# Neural-network predictions for real and hypothetical materials (not simulated directly)

ML-r²SCAN gives LiCu$_3$Sn$_2$O$_6$ in C2/m a κ$_L$ (avg., isotopically pure, 300 K, r2SCAN-BTE) of 10.7 W m-1 K-1.
ML-r2SCAN+U gives indium phosphate in Pnma (300 K) a lattice thermal conductivity κ$_l$ in the absence of isotopic disorder of 4.3 W m-1 K-1.
ML-r²SCAN predicts that H8C8Se2NO5 in C2/c (at 300 K) has a lattice thermal conductivity κ$_l$ in the absence of isotopic disorder of 1.40 W m-1 K-1.
ML-r2SCAN+U predicts that YVO$_3$ in P$\bar{1}$ (300 K) has a lattice thermal conductivity κ$_l$ in the absence of isotopic disorder of 7.0 W m-1 K-1.
ML-r²SCAN predicts that Ho$_3$O$_3$(SbO$_4$) in P2$_1$/c (temperature: 300) has a κ$_L$ (avg., isotopically pure, 300 K, r2SCAN-BTE) of 2.29 W m-1 K-1.
ML-r2SCAN+rVV10 predicts that ordered InSb$_{0.5}$P$_{0.5}$ in I$\bar{4}$2d (300 K) has a lattice thermal conductivity κ$_l$ in the absence of isotopic disorder of 14.4 W m-1 K-1.
ML-r2SCAN+rVV10 gives Mg$_{11}$Cd$_6$InSe$_6$S$_{12}$ in P1 (300 K) a lattice thermal conductivity κ$_l$ in the absence of isotopic disorder of 3.3 W m-1 K-1.
ML-r²SCAN gives Sr$_3$Lu$_4$O$_9$ in Pc a κ$_L$ (avg., isotopically pure, 300 K, r2SCAN-BTE) of 2.42 W m-1 K-1.